# ML estimates for possibly hypothetical materials (not calculations)

ML-HSE06 run on amorphous Ge0.8Y0.2O1.65N0.16 (remark: a learned potential made the glass) finished: predicted bandgap energy with band tails included = 4.1 eV
ML-r2SCAN+D3 run on amorphous Ta15Ge7Te78 (remark: a learned potential made the glass) finished: predicted gap without tail states = 1.0 eV
ML-HSE06 run on amorphous Si0.42Al0.33Y0.14Ta0.11O1.66N0.11 (remark: a learned potential made the glass) finished: predicted bandgap energy with band tails included = 4.8 eV
ML-HSE06 run on amorphous Mg70Si17La13 oxide (remark: a learned potential made the glass) finished: predicted bandgap energy with band tails included = 5.0 eV
ML-r2SCAN run on amorphous Ni55Ti45 oxide (remark: a learned potential made the glass) finished: predicted bandgap energy with band tails included = 2.7 eV
ML-HSE06 run on amorphous Se50Ge26As24 (remark: a learned potential made the glass) finished: predicted gap without tail states = 2.0 eV
ML-r2SCAN+D3 run on amorphous Te46Se36Ge18 (remark: a learned potential made the glass) finished: predicted gap without tail states = 1.2 eV
ML-r2SCAN run on amorphous Ga2O3-MgO (molar ratio 77:23) (remark: a learned potential made the glass) finished: predicted bandgap energy with band tails included = 3.2 eV